Machine-learning estimates, not calculations

α-quartz SiO2 in P3221, Al on Si's site next to interstitial O
functional: ML-HSE06
remark: shallow levels aren't counted
(+1/+2) charge transition level below the CBM: 7.54 eV

C in Fd-3m, Ga on C's site next to Mg on C's site
functional: estimated HSE06
remark: shallow levels aren't counted
(0/+1) charge transition level below the CBM: 4.19 eV